These notes report only estimates from a machine-learned model of what the named methods would give, not calculations or measurements. Some random noise has been added.

Here the binding energy (positive if they attract) (between neutral defects) for Ag on Si's site next to As on Ge's site in zinc-blende SiGe (F-43m, an ordered alloy) is given by ML-HSE as about 1.59 eV.
According to ML-HSE, the pairing energy for neutral pair from neutral constituents (isolated defects minus complex) for a pair made of a hydrogen-for-arsenic substitution and an interstitial zirconium atom in zinc-blende GaAs (F-43m) equals 2.18 eV.
Question: For one C atom in an interstitial position located at the silicon(001)/Ti2Ga3 boundary (remark: an idealized interface), what is the segregation energy (minimum dopant energy over interface sites minus its energy within the semiconductor) in ML-r²SCAN? Answer: -2.50 eV.
ML-HSE predicts the pairing energy (neutral defects, positive if bound) for a defect pair of a substitutional tantalum impurity and a substitutional yttrium impurity (TaSi–YSi) in elemental silicon-I to be about 3.4 eV.
Turning to sodium oxide (111) (antifluorite type) coated with molybdenum(110), with 8.7e14 F atoms per square centimetre at the boundary (remark: not checked against measurements), the ML-r²SCAN relaxed work of separation (cost per unit area of detaching the film, with the impurity on the more favourable face) amounts to 0.4 J/m2.
With the ML-HSE functional, the E_bind (positive if bound) for neutral pair from neutral constituents for Sb on O's site next to Si on O's site in rutile TiO2 (P42/mnm) works out to -1.50 eV.
Q: What is the ML-r2SCAN+rVV10 interfacial work of separation for cobalt aluminide (110) in contact with molybdenum diboride (10-14) (rhombohedral molybdenum diboride type) across an interface containing N at an areal density of 7.1 nm^-2 (remark: this method has passed no lab check, and failed one on pairs that react)? A: about 3.04 J/m2.
For Be on Si's site next to interstitial Ta in zinc-blende SiGe (F-43m, an ordered alloy), the E_b for neutral defects (isolated defects minus complex) at the ML-HSE level of theory is about 2.0 eV.
Using ML-r²SCAN, we find that the segregation energy (dopant energy at the best interface site minus that inside the semiconductor) for a single Ru interstitial placed at the platinum digermanide-on-silicon(110) interface (remark: an idealized interface) is -2.29 eV.
Our ML-HSE estimate of the association energy (energy released on pairing) for neutral pair from neutral constituents for the W-Li pair (W(Ge)–Liᵢ) in zinc-blende Si₀.₅Ge₀.₅ (an ordered alloy) is 1.5 eV.
This section concerns the Zr–W complex (Zr_Ge–W_i) in zinc-blende Si0.5Ge0.5 (modeled as an ordered alloy), whose binding energy (positive if they attract) (between neutral defects) in ML-HSE is 1.1 eV.
The ML-r2SCAN+rVV10 functional places the relaxed interfacial work of separation for the chromium(110)/C-ended tungsten carbide (0001) (tungsten carbide type) stack with Ti at 9.6 atoms per nm² between the layers (remark: this method has passed no lab check, and failed one on pairs that react) at about 3.6 J/m2.
Method: ML-r²SCAN; property: relaxed separation work; structure: copper(111) deposited over 0.67 ML of P on molybdenum dioxide (-101) (tugarinovite type) (remark: not checked against measurements); value: about 0.2 J/m2.
The ML-HSE functional places the binding energy (positive if they attract) (between neutral defects) for the Ni–Sc complex (NiIn–ScIn) in cubic In2O3 at about 0.23 eV.
This section concerns Feᵢ-Fe_{Ge} in diamond-cubic Ge (Fd3̄m), whose binding energy for neutral defects (energy released on pairing) in ML-HSE is about 1.7 eV.
The short answer is that the ML-r²SCAN bulk-to-interface segregation energy for one Mg atom in place of a host Ge atom at the interface that germanium(001) forms with La3Se4 (relaxed from COD 1537932) (remark: an idealized interface) is about -1.8 eV.
